These calculated values have been blurred a little, so none is exact.

Approximate hybrid DFT (HSE06) puts the solute energy relative to the main interface site (substituted for N, second atomic layer on the GaN side) for the AlN/GaN(0001) heterostructure with an interfacial N atom replaced by O (2.85×10¹⁴ per cm²) at 0.0 eV.
The approximate DFT (r2SCAN) data give the solute energy relative to the main interface site (substituted for Ga, second atomic layer on the GaAs side) for the Mg-on-Al or Mg-on-Ga substitutional defect at the interface of AlAs on (001) GaAs (1.56×10¹⁴ per cm²) as about 0.06 eV.
Evaluating the impurity energy on the Ga sublattice in the first atomic plane of GaN, referenced to the principal interfacial site for the Mg-on-Al or Mg-on-Ga substitutional defect at the interface of AlN on (0001) GaN (2.85×10¹⁴ per cm²) with approximate hybrid DFT (HSE06) gives about -0.04 eV.
System: Bi in place of Ge or Si at the interface of Ge on Si(111) (1.95×10¹⁴ per cm²); functional: approximate DFT (r2SCAN); E_rel (substitutional, Si atomic layer 2, main interface site = 0): about 0.04 eV.
In the case of the Ge-on-Ga or Ge-on-In substitutional defect at the interface of In0.5Ga0.5As on (001) InP (1.43×10¹⁴ per cm²), the E(In site, 7th InP atomic layer) − E(main interface site) from approximate DFT (r2SCAN) is about 0.14 eV.
For the ΔE (substituting for In in bulk InP, relative to the main interface site) of Be in place of Ga or In at the interface of In0.5Ga0.5As on InP(001) (1.43×10¹⁴ per cm²), approximate DFT (r2SCAN) yields 0.27 eV.
Evaluating the relative energy of an interstitial in the bulk of Si0.5Ge0.5 (main interface site as zero) for the hydrogen interstitial defect at the interface formed by Si0.5Ge0.5 on the (001) face of germanium (1.55×10¹⁴ per cm²) (remark: the alloy is an ordered stand-in) with approximate DFT (r2SCAN) gives about -0.06 eV.
The approximate hybrid DFT (HSE06) value of the ΔE (substituting for In in bulk InP, relative to the main interface site) for Sc in place of Ga or In at the interface of In0.5Ga0.5As on InP(001) (1.43×10¹⁴ per cm²) is about 0.0 eV.
Within the approximate hybrid DFT (HSE06) approximation, the impurity energy on the As sublattice in the first atomic plane of GaAs, referenced to the principal interfacial site for the Al0.5Ga0.5As/GaAs(001) heterostructure with an interfacial As atom replaced by P (1.56×10¹⁴ per cm²) takes the value 0.0 eV.
Approximate hybrid DFT (HSE06) relative energy of an interstitial in the bulk of GaAs (main interface site as zero) for the lithium interstitial defect at the interface formed by GaAs on the (001) face of germanium (1.55×10¹⁴ per cm²): about 0.29 eV.
For the relative energy of an interstitial in the bulk of Al0.25Ga0.75N (main interface site as zero) for the chlorine interstitial at the interface between Al0.25Ga0.75N and the GaN(0001) substrate (2.85×10¹⁴ per cm²) (remark: a nearly equal site gives another shift), the approximate hybrid DFT (HSE06) value is about 0.0 eV.
Modelling Zn substituting for Al, Ga or In at the In0.5Al0.5As/In0.5Ga0.5As(001) interface (1.44×10¹⁴ per cm²) with approximate DFT (r2SCAN), one finds that the relative energy when substituting for Ga in the 8th In0.5Ga0.5As atomic layer (main interface site = 0) is about -0.1 eV.
Within approximate DFT (r2SCAN), the impurity energy on the In sublattice in the first atomic plane of InP, referenced to the principal interfacial site for the Sc-on-Al or Sc-on-In substitutional defect at the interface of In0.5Al0.5As on (001) InP (1.43×10¹⁴ per cm²) comes to about 0.06 eV.
The entry for Al_Ge or Al_Si at the Ge/Si(001) interface (1.69×10¹⁴ per cm²) records the approximate DFT (r2SCAN) substitutional dopant energy in the sixth silicon atomic layer from the interface, referenced to the primary interface site as about 0.60 eV.
The relative energy of an interstitial in the bulk of In0.5Al0.5As (main interface site as zero) obtained with approximate DFT (r2SCAN) for the chlorine interstitial at the interface between In0.5Al0.5As and the InP(001) substrate (1.43×10¹⁴ per cm²) (remark: a nearly equal site gives another shift) is about -0.1 eV.
The table lists the approximate DFT (r2SCAN) ΔE (substituting for As in bulk GaAs, relative to the main interface site) for the Al0.5Ga0.5As/GaAs(001) heterostructure with an interfacial As atom replaced by S (1.56×10¹⁴ per cm²) as about 0.19 eV.
If you need the ΔE (substituting for Si in bulk Si0.5Ge0.5, relative to the main interface site) for an interfacial Al_Ge or Al_Si defect in the Si0.5Ge0.5/Si(001) heterostructure (1.69×10¹⁴ per cm²) (remark: the alloy is an ordered stand-in), approximate hybrid DFT (HSE06) gives -0.04 eV.
